Surrogate-model predictions for real and hypothetical materials:

compound  symmetry  method  hole DOS effective mass [mₑ]
Ag2 Lu2 Ni3 O10 W1  Cm, no. 8  ML-r2SCAN+U  5.4
Ag3 Ga1 O5 Si1  C2/c, no. 15  ML-DFT-r2SCAN  4.6
Na2 O12 P3 Rh3  C2/c, no. 15  ML-r2SCAN+U  7.0
Cs4Ba2BiSbS15  C2/c  ML-r2SCAN+rVV10  7.3